# Machine-learning estimates for materials that may not exist

ML-r²SCAN+rVV10 gives LaRhRuO6 (P2/c) an E(lowest non-FM order) − E(FM) of -29 meV per magnetic atom. ML-r²SCAN+U gives Cu2CoO2(BO3) (P21/c) an E(lowest non-FM order) − E(FM) of -12 meV per magnetic atom. ML-r²SCAN+U predicts that tetragonal Mn2Ti3N5 (P4/mmm) has an E(lowest non-FM order) − E(FM) of -58 meV per magnetic atom. ML-r²SCAN+U+rVV10 predicts that triclinic Cu23MnO24 (P-1) has an E(lowest non-FM order) − E(FM) of -57 meV per magnetic atom. ML-r²SCAN+U gives rhombohedral KU2(PO4)3 (R-3c) an E(lowest non-FM order) − E(FM) of -1 meV per magnetic atom. ML-r²SCAN gives tetragonal Cr3RhPd4 (P4mm) an E(lowest non-FM order) − E(FM) of -230 meV per magnetic atom. ML-r²SCAN+U gives SrNiO2 (P3121) an E(lowest non-FM order) − E(FM) of -6 meV per magnetic atom. ML-r²SCAN gives triclinic CoGe15Te8Se8 (P1) an E(lowest non-FM order) − E(FM) of -2 meV per magnetic atom. ML-r²SCAN gives triclinic Ba3FeSn4SbO11 (P-1) an E(lowest non-FM order) − E(FM) of -27 meV per magnetic atom. ML-r²SCAN predicts that hexagonal dichromium phosphide (Cr2P) (P-6) has an E(lowest non-FM order) − E(FM) of -197 meV per magnetic atom. ML-r²SCAN predicts that tetragonal NaMnS2 (I-42d) has an E(lowest non-FM order) − E(FM) of 21 meV per magnetic atom. ML-r²SCAN+U+rVV10 gives orthorhombic GdZrTe6 (Amm2) an E(lowest non-FM order) − E(FM) of -2 meV per magnetic atom. ML-r²SCAN+U gives hexagonal TiTlV3CO11 (P63/m) an E(lowest non-FM order) − E(FM) of -3 meV per magnetic atom. ML-r²SCAN predicts that orthorhombic OsRe2Se6 (Immm) has an E(lowest non-FM order) − E(FM) of -11 meV per magnetic atom. ML-r²SCAN predicts that cubic MnCuSn (F-43m) has an E(lowest non-FM order) − E(FM) of 88 meV per magnetic atom. ML-r²SCAN+U gives orthorhombic MgNiRhO4 (Imma) an E(lowest non-FM order) − E(FM) of 3 meV per magnetic atom.